A fitted model's guesses (not calculations):

| compound | symmetry | functional | birefringence Δn |
|---|---|---|---|
| NbLiO3 | R3c, #161 | ML-r²SCANh, of the electrons alone, at long wavelengths | 0.082 |
| MgMnCu4O10 | C2/m | ML-r²SCAN+U and HSE06 | 1.031 |
| InSbS4 | I-4 | ML-HSEsol, of the electrons alone, at long wavelengths | 0.040 |
| MoNbSr2O6 | C2/m, #12 | ML-r²SCAN+U and HSE06 | 0.043 |
| Gd2Ba6Si3I2Br4 | P-1, #2 | ML-r²SCANh, of the electrons alone, at long wavelengths | 0.664 |
| Ti5Al2Li4Sb4O25 | P1, #1 | ML-HSEsol, of the electrons alone, at long wavelengths | 0.116 |
| SrLiSbS3 | P2_1/c, #14 | ML-r²SCAN and r²SCAN+rVV10 | 0.196 |
| CdMg2SiS4 | I-42m, #121 | ML-DFT (r2SCAN) | 0.057 |
| MoK2Cl2F4 | C2/m, #12 | ML-r²SCAN+U and HSE06 | 0.127 |
| K5AuSeBr2O4 | C2/c | ML-hybrid DFT (HSE06) | 0.134 |
| W2CaO7 | P2_1, #4 | ML-hybrid DFT (HSE06) | 0.112 |
| MnZnTeS | R3m, #160 | ML-r²SCAN+rVV10 and HSE06 | 0.059 |
| AlMg3LaO6 | Cmc2_1, #36 | ML-HSE06, of the electrons alone, at long wavelengths | 0.032 |
| Ni2CaTeO6 | P2_1/c, #14 | ML-hybrid DFT (HSE06) | 0.044 |
| Y16MnW7O48 | P1 | ML-r²SCAN and r²SCAN+rVV10 | 0.104 |
| SrAsPO2F8 | P2/c, #13 | ML-r²SCAN and r²SCAN+rVV10 | 0.027 |
| ordered Cd0.5Zn0.5In2Se4 | F-43m, #216 | ML-r²SCAN, of the electrons alone, at long wavelengths | 0.000 |
| RbSbP2S6 | P-1, #2 | ML-r²SCAN and r²SCAN+rVV10 | 0.438 |
| SrMgSiS4 | P2_1/m, #11 | ML-hybrid DFT (HSE06) | 0.059 |
| LiHoO2 | P21/c | ML-hybrid DFT (HSE06) | 0.035 |
| WRhSr2O6 | I4/mmm, #139 | ML-hybrid DFT (HSE06) | 0.062 |
| ordered SnTe0.5S0.5 | P2_1/m, #11 | ML-hybrid DFT (HSE06) | 0.609 |
| Nd2O2CN2 | P-3m1, #164 | ML-hybrid DFT (HSE06) | 0.263 |
| BTaO4 | Pnna, #52 | ML-r²SCANh, of the electrons alone, at long wavelengths | 0.077 |
| Si12Ir10Cl2HgN2O4 | P1, #1 | ML-r²SCAN and r²SCAN+rVV10 | 0.335 |
| GdTbGaInO6 | P21 | ML-HSE06, of the electrons alone, at long wavelengths | 0.033 |
| PtGeSeS2 | C2/m, #12 | ML-r²SCAN and r²SCAN+rVV10 | 0.713 |
| AgCaSrF5 | I-4, #82 | ML-hybrid DFT (HSE06) | 0.010 |
| Cr2PdLi2O8 | P-1, #2 | ML-hybrid DFT (HSE06) | 0.282 |
| ordered Rb0.5Na0.5YO2 | P-6m2, #187 | ML-HSE06, on the structure from r²SCAN, of the electrons alone, at long wavelengths | 0.093 |
| AlY4SbS9 | Aea2, #41 | ML-r²SCAN, of the electrons alone, at long wavelengths | 0.135 |
| GaTlAl3Ta3O14 | C2/c, #15 | ML-r²SCANh, of the electrons alone, at long wavelengths | 0.061 |